# Surrogate-model predictions (not calculations)

crystal	symmetry	case	method	remark	result
TaW2Mn	Immm	(112) surface	ML-r2SCAN	-	surface energy σ 3.27 J/m^2
Mn(TeO3)2	#14	Mn self-interstitial (Mn_i)	ML-DD-RSH-CAM	further charges may be stable	transition level ε(+/0) measured from the VBM 3.29 eV
CdI2O6 in bilayer form	-	-	ML-r²SCAN+rVV10	this method failed a lab check	work of adhesion (Wad) 0.789 J/m^2
Rh(111)/polar orthorhombic hafnia-structured ZrO2(210) stack	-	-	ML-r²SCAN+rVV10 with HSE06 band edges	-	barrier height ΦBn 2.53 eV
Ta2Se/single-layer MoSSe (Se side down) contact	-	-	ML-r²SCAN+rVV10	-	work per unit area to rigidly separate the interface 0.34 J/m^2
BaB2Se6	#64	Cl atom occupying a Se lattice site (Cl_Se)	ML-HSE06	further charges may be stable	transition level ε(0/-) measured from the VBM 1.04 eV
titanite (CaTiSiO5)	#15	Tm atom occupying a Ca lattice site (Tm_Ca)	ML-r²SCAN with HSE06 band edges	further charges may be stable; 4f levels left out	transition level ε(+/0) measured from the VBM 4.02 eV
KRb2Mn3O12	#2	O diffusion via vacancies, ion charge: -2, path: the easiest	ML-HSE06 on a learned potential's paths	-	migration barrier 0.65 eV
Cr(110)/single-layer PdSe2 contact	-	-	ML-r²SCAN+rVV10 with HSE06 band edges	this method failed a lab check	barrier height ΦBn 1.14 eV
Ru	P63/mmc	dilute Mn solute	ML-r2SCAN	-	solution energy referenced to the solute's elemental chemical potential 0.14 eV
Mg2Y/GaN(000-1) interface	-	-	ML-r²SCAN with HSE06 band edges	this method failed a lab check	barrier height ΦBn 0.42 eV
Ba2SrWO6	#148	K atom occupying a Ba lattice site (K_Ba)	ML-r²SCAN with HSE06 band edges	further charges may be stable	transition level ε(+/0) measured from the VBM 0.99 eV